Surrogate-model predictions

Within ML-predicted HSE06, one Zn atom in place of a host Ga atom immediately neighbouring Mn substituting for Ga in wurtzite GaN (P63mc) (remark: shallow levels aren't counted) is found to have a E(-1/-2) − E_VBM of 2.28 eV. The Be_C-Be_C pair in C (Fd-3m) was studied in ML-HSE06 (remark: shallow levels aren't counted), where its transition level above valence band (+1/0) equals 0.2 eV. In occupying one Zr site paired with Fe at an interstitial site at nearest-neighbour distance in HfZrO4 (Pc) (an ordered alloy) was studied in ML-HSE06 (remark: shallow levels aren't counted), where its transition level for -1/-3 relative to the VBM equals 5.3 eV. A complex of a Mo_Al substitution and rhenium on the aluminum site in α-Al2O3 was studied in estimated HSE06 (remark: shallow levels aren't counted), where its -3/-4 ionization level above the VBM equals 8.07 eV. Substitutional Lu on the Hf site in the first coordination shell of Sn occupying one Hf site in monoclinic HfO2 (P21/c) was studied in estimated HSE06 (remark: shallow levels aren't counted), where its ε(-1/-3) − E_V equals 4.73 eV. Within surrogate HSE06, Be in place of one Zr atom next to a Mn atom at an interstitial site in monoclinic ZrO2 (remark: shallow levels aren't counted) is found to have a transition level above valence band (0/-1) of 3.28 eV.